Throughout this document, values are a machine-learned model's estimates of what the named functional would produce, not calculations or measurements. Some random noise has been added.

Note that the ML-r2SCAN segregation energy for Mg at a site normally held by Si at the buried interface of amorphous La0.8Si0.2O1.6-covered Si(001) (remark: an idealized interface; a learned potential made the glass) is about -1.91 eV.
System: interstitial Al at the plane of contact between Y5Ge3 (Mn5Si3 type) and Si(111) (remark: an idealized interface); functional: ML-r2SCAN; energy of segregation (dopant at the optimal interface site minus dopant in the semiconductor): about -2.3 eV.
In ML-r2SCAN, the interfacial segregation energy (energy at the preferred interface site, taking the semiconductor interior as zero) associated with Sc at an interstitial site sitting between the Ca5Ge3 film and the Ge(001) surface (remark: an idealized interface) is -1.1 eV.
This section concerns interstitial Zn at the Si(001) face beneath a layer of ScB2 (relaxed from COD 1510831) (remark: an idealized interface), whose segregation energy (dopant energy at the best interface site minus that inside the semiconductor) in ML-r2SCAN is -1.8 eV.
Note on B on a host lattice site sitting between the Nb (bcc) film and the Si(001) surface (remark: an idealized interface): interfacial segregation energy with ML-r2SCAN is -1.16 eV.
If you need the segregation energy (final minus initial energy as the dopant leaves the semiconductor interior for the best interface site) for a substitutional Zn atom at the junction of Zr2Si and Ge(111) (remark: an idealized interface), ML-r2SCAN gives -1.37 eV.
In the case of Si occupying one Ge site located at the Ge(001)/amorphous HfO2 boundary (remark: an idealized interface; a learned potential made the glass), the segregation energy (dopant energy at the best interface site minus that inside the semiconductor) from ML-r2SCAN is -1.95 eV.
According to ML-r2SCAN, the interfacial segregation energy (energy at the preferred interface site, taking the semiconductor interior as zero) for P occupying one Si site at the WB/Si(001) interface (remark: an idealized interface) equals about -1.15 eV.
In this work, the segregation energy (final minus initial energy as the dopant leaves the semiconductor interior for the best interface site) for an extra Al atom between lattice sites at the junction of W and Si(111) (remark: an idealized interface) at the ML-r2SCAN level is about -1.8 eV.
For a system consisting of a substitutional Te atom at the ScNi2Ga/Si(001) interface (remark: an idealized interface), the ML-r2SCAN segregation energy (final minus initial energy as the dopant leaves the semiconductor interior for the best interface site) is -1.3 eV.
In this work, the interfacial segregation energy for a single H interstitial at the Ge(111) face beneath a layer of W (bcc) (remark: an idealized interface) at the ML-r2SCAN level is -0.9 eV.
For the interface segregation energy for an interstitial Al atom located at the Ge(111)/Ru boundary (remark: an idealized interface), the ML-r2SCAN value is -2.36 eV.
In the case of substitutional In at the interface that Ge(111) forms with YC2 (relaxed from COD 1532420) (remark: an idealized interface), the segregation energy (negative when the best interface site is more stable than a site inside the semiconductor) from ML-r2SCAN is -0.8 eV.
The ML-r2SCAN number for the best-site segregation energy (interface minus semiconductor interior) of the P_Ge substitutional defect at the Ge(001) face beneath a layer of Al (fcc) (remark: an idealized interface) is -1.3 eV.
